Surrogate-model predictions

At the ML-estimated r2SCAN+rVV10 level, tetragonal MoO2(101) on top of Bi(01-12) shows a work of interfacial separation of 0.9 J/m².

According to ML-estimated r2SCAN+rVV10, Cmcm Y3Ge4(001) on P63/mmc Re(10-10) has a work of interfacial separation of 3.2 J/m².

At the ML-estimated r2SCAN+rVV10 level, VTc(110) on top of TaNi3(010) shows a work of interfacial separation of 5.3 J/m².

At the ML-estimated r2SCAN+rVV10 level, rhombohedral CuAlO2(01-12) on top of BaWO4(001) shows a work of interfacial separation of 0.9 J/m².